This document contains no calculations or measurements, only machine-learned estimates of what each named method would give. Some random noise has been added.

Checked the surrogate HSE06 pairwise binding energy for H occupying one N site and a single Ga atom replacing B on neighbouring sites in bulk hexagonal BN (remark: all defects neutral) and got 4.26 eV.
The surrogate r2SCAN prediction for the relaxed separation work of a layer of Rh(111) on a substrate of LiNbO3(11-20) (lithium niobate structure) with 2.4e14 atoms/cm² of B sandwiched between them (remark: not checked against measurements) is 0.6 J/m2.
Surrogate HSE06 predicts the pair dissociation energy (energy needed to split the neutral pair into isolated neutral defects) for the W-on-Si substitution in the first coordination shell of Ga on the Si sublattice in silicon to be about 0.17 eV.
What does surrogate r2SCAN give for the segregation energy (energy change on moving the dopant from inside the semiconductor to its most stable interface site) of Sn occupying one Ge site at the interface of Ge(110) with an overlayer of NiSi (MnP type) (remark: an idealized interface)? -0.5 eV.
Estimated defect-defect binding energy for interstitial vanadium and substitutional Si on the Mo site on neighbouring sites in MoS2 (P63/mmc) (remark: all defects neutral) (surrogate HSE06): 2.6 eV.
For the Se_Ge substitutional defect immediately neighbouring the O-on-Ge substitution in SiGe, ordered as zinc blende (the real alloy is random) (remark: all defects neutral), the surrogate HSE06 defect-pair binding energy is 1.87 eV.
Turning to the Ru-on-Si substitution adjacent to one vanadium atom in an interstitial position in Si, the surrogate HSE06 neutral complex binding energy amounts to 2.2 eV.
Within the surrogate r2SCAN approximation, the interfacial dopant segregation energy for Zn at a site normally held by Si at the junction of PdGa and Si(001) (remark: an idealized interface) takes the value about -1.9 eV.
At the surrogate r2SCAN level, the segregation energy (final minus initial energy as the dopant leaves the semiconductor interior for the best interface site) for an interstitial Ti atom at the SiGe(110) face beneath a layer of HfSi (remark: an idealized interface) is -2.4 eV.
For the binding energy (energy released when two neutral defects form a neutral pair) of one O atom in place of a host S atom and Sb substituting for W side by side in WS2 (P63/mmc), surrogate HSE06 yields 0.3 eV.
